Surrogate-model predictions

surrogate HSE06 run on m-HfO2, Li_i interstitial beside a Nb_Hf substitution (remark: shallow levels aren't counted) finished: transition level above valence band (+2/+1) = 3.48 eV
ML-predicted HSE06 run on wurtzite AlN, As on N's site next to Na on Al's site (remark: shallow levels aren't counted) finished: transition level above valence band (+2/+1) = 1.67 eV
ML-predicted HSE06 run on 3C-SiC, Pd on C's site next to interstitial Fe (remark: shallow levels aren't counted) finished: thermodynamic charge transition level (+1/0) from the valence band = 1.2 eV
ML-predicted HSE06 run on InGaZnO4 [P2/m], first-neighbour pair formed by the Li_Ga substitutional defect and Hf at a site normally held by Ga, an ordered alloy (remark: shallow levels aren't counted) finished: +1/0 level, VBM-referenced = 0.38 eV